Estimates, from a fitted model

Columns: ML-estimated elastic constant C44 [GPa]; ML-estimated average volume per atom [Å³]; ML-estimated Debye temperature Θ_D [kelvins]; ML-estimated formation enthalpy [eV atom⁻¹]; ML-estimated volume modulus [GPa]
Rh0.49Ru0.51: 165 13.6 483 0.01 280
Rb2SeBr6: 9.4 32 138 -1.0 16
Gd1 Se4 V1: 18.0 24 204 -1.2 50
Mn2 O3 Sb18: 26.0 25 202 -0.30 50
In3 O19 P3 Pt2 Yb2: 59 12.5 374 -2.3 120
Ti0.99Hf0.01: 48.3 17.7 400 -0.03 110